These calculated values have been blurred a little, so none is exact

approximate DFT-HSE06 predicts that a pair made of a Nb-for-Hf substitution and a La-for-Hf substitution in monoclinic hafnium oxide has an E_bind for (La_Hf-Nb_Hf)⁻ from La_Hf⁻ + Nb_Hf⁰ (energy released on pairing) of 0.08 eV.
approximate DFT-HSE06 predicts that a pair made of the C vacancy and a Cl-for-C substitution in 4H-silicon carbide in P6_3mc (remark: Cl_C–v_C(-1) has rearranged away from the named sites) has an E_bind for (Cl_C-V_C)⁻ from Cl_C⁰ + V_C⁻ (energy released on pairing) of 2.87 eV.
approximate DFT-HSE06 predicts that a pair made of a Cl-for-O substitution and an Al-for-Zr substitution in monoclinic zirconia in P2_1/c has an acceptor ionization energy (0/-) of 5.18 eV.
approximate DFT-HSE06 gives a pair made of an O interstitial and H at an interstitial site in sapphire (alumina) (remark: the host may rearrange around H_i–O_i(-3)) an E_bind for (H_i-O_i)³⁻ from H_i⁻ + O_i²⁻ (energy released on pairing) of 0.5 eV.
approximate DFT-HSE06 predicts that a pair made of the O vacancy and a C-for-Si substitution in α-quartz silica (remark: some electrons of C_Si–v_O(-3) may be the host's own; C_Si–v_O(-3) may not be converged; some electrons of C_Si(-2) may be the host's own; the host may rearrange around C_Si(-2)) has an E_bind for Fermi energy at the conduction band edge (energy released on pairing) of 1.59 eV.